Machine-learning estimates, not calculations

Crystal, Symmetry, Case, Functional, Remark, Result
cubic BAs, F-43m, "vacancy-mediated Ti diffusion on the B sublattice, zinc-blende, 4- charge state", ML-estimated r2SCAN meta-GGA, -, migration barrier 3.69 eV
β-Si3N4, P63/m, S on N's site next to Ta on Si's site, ML-estimated HSE06 hybrid DFT, -, "binding energy of the complex (S_N^{-1} + Ta_Si^{-1} -> (S_N–Ta_Si)^{-2}, positive = bound) 1.4 eV"
rhombohedral LaAlO3, R-3c, "N interstitial migration, rhombohedral, 3+ charge state", ML-HSE06 hybrid DFT, -, migration barrier 1.12 eV
cubic C, Fd-3m, pair made of interstitial vanadium and a substitutional Si impurity, ML-HSE06 hybrid DFT, shallow levels aren't counted, charge-state transition level (+2/+1) under the CBM 3.49 eV
α-Al2O3, R-3c, Si on O's site next to Y on Al's site, surrogate HSE06 hybrid DFT, shallow levels aren't counted, acceptor ionization energy (0/-1) 4.4 eV
monoclinic ordered Hf0.5Zr0.5O2, Pc, "In–Ga complex (In_Hf–Ga_Zr), modeled as an ordered alloy", surrogate HSE06 hybrid DFT, shallow levels aren't counted, charge-state transition level (+1/0) referenced to the VBM 0.56 eV
4H-SiC, -, Li–As complex (Li_i–As_C), ML-estimated HSE06 hybrid DFT, -, "binding energy of the complex (As_C^{+1} + Li_i^{-1} -> (As_C–Li_i)^{0}, positive = bound) 0.96 eV"
tetragonal TiO2, I4_1/amd, "As interstitial migration, anatase, 1- charge state", ML-r2SCAN meta-GGA, -, migration barrier 1.25 eV
Sc2O3, Ia-3, "C migration by the vacancy mechanism, bixbyite, on O's site, paired with a vacancy of O, charge -2", estimated r2SCAN meta-GGA, -, migration barrier 2.98 eV
CuAu-I ordered In0.5Ga0.5As, -, "Mn–F complex (Mn_Ga–F_As), modeled as an ordered alloy", ML-HSE06 hybrid DFT, shallow levels aren't counted, charge-state transition level (+1/0) referenced to the VBM 0.6 eV
ZnSe, F-43m, "S migration by the vacancy mechanism, zinc-blende, on Se's site, paired with a vacancy of Se, charge +2", ML-estimated r2SCAN meta-GGA, -, migration barrier 1.51 eV
α-GaN, -, Sc–La complex (Sc_Ga–La_Ga), ML-HSE06 hybrid DFT, -, "binding energy of the complex (La_Ga^{0} + Sc_Ga^{0} -> (La_Ga–Sc_Ga)^{0}, positive = bound) 0.03 eV"
2H-WSe2, P6_3/mmc, Cd–As complex (Cd_W–As_Se), surrogate HSE06 hybrid DFT, shallow levels aren't counted, acceptor ionization energy (0/-1) 0.36 eV
2H-WS2, -, Hf–Cd complex (Hf_W–Cd_W), ML-predicted HSE06 hybrid DFT, shallow levels aren't counted, charge-state transition level (0/-1) under the CBM 1.35 eV
wurtzite AlN, P63mc, La on Al's site next to a vacancy of N, ML-estimated HSE06 hybrid DFT, shallow levels aren't counted, charge-state transition level (-1/-2) referenced to the VBM 5.26 eV
cubic CdTe, F-43m, "S interstitial migration, zinc-blende, 2+ charge state", surrogate HSE06 hybrid DFT, -, migration barrier 0.78 eV
baddeleyite-type HfO2, -, Sn–O complex (Sn_Hf–O_Hf), ML-estimated HSE06 hybrid DFT, -, "binding energy of the complex (O_Hf^{0} + Sn_Hf^{0} -> (O_Hf–Sn_Hf)^{0}, positive = bound) 0.27 eV"
zinc-blende GaAs, -, Cl–Be complex (Cl_As–Be_Ga), ML-HSE06 hybrid DFT, shallow levels aren't counted, charge-state transition level (+1/-1) referenced to the VBM 1.21 eV
BN, F-43m, Ga on B's site next to Mg on B's site, estimated HSE06 hybrid DFT, -, "binding energy of the complex (Fermi energy at the conduction band edge, positive = bound) -0.3 eV"
In2O3, Ia-3, "W migration by the vacancy mechanism, bixbyite, on In's site, paired with a vacancy of In, charge 0", estimated r2SCAN meta-GGA, -, migration barrier 3.38 eV
rhombohedral LiTaO3, R3c, "Ru interstitial migration, rhombohedral, 2+ charge state", estimated HSE06 hybrid DFT, -, migration barrier 2.67 eV
cubic InP, F-43m, "vanadium interstitial migration, zinc-blende, 2+ charge state", estimated r2SCAN meta-GGA, -, migration barrier 1.38 eV
A-La2O3, -, Mn–Ge complex (Mn_i–Ge_La), ML-HSE06 hybrid DFT, -, "binding energy of the complex (Ge_La^{+1} + Mn_i^{+5} -> (Ge_La–Mn_i)^{+6}, positive = bound) 0.6 eV"
Y3Al5O12, Ia-3d, "As migration by the interstitial mechanism, garnet, charge +1", estimated r2SCAN meta-GGA, -, migration barrier 0.79 eV